orthorhombic Ni<sub>2</sub>TeO<sub>5</sub> [#61] by ML-r2SCAN+U => mass density 6.21 g cm⁻³
tetragonal ScMoGa<sub>6</sub> [#123] by ML-DFT (PBEsol) => mass density 7.29 g cm⁻³
orthorhombic NaLiCa<sub>4</sub>Sb<sub>2</sub>O<sub>2</sub> [#25] by ML-r2SCAN+rVV10 => mass density 3.64 g cm⁻³
tetragonal CeCoSi<sub>3</sub> [#107] by ML-DFT (r2SCAN) => mass density 5.87 g cm⁻³
Sm2Yb6La3 [P-62m] by ML-DFT (r2SCAN) => mass density 7.51 g cm⁻³
tetragonal Rh<sub>2</sub>RuGa<sub>3</sub> [#123] by ML-DFT (r2SCAN) => mass density 10.6 g cm⁻³
tetragonal KGa<sub>4</sub>PbAs<sub>3</sub> [#119] by ML-DFT (r2SCAN) => mass density 5.51 g cm⁻³
triclinic LiTiNiAl [#2] by ML-DFT (r2SCAN) => mass density 4.40 g cm⁻³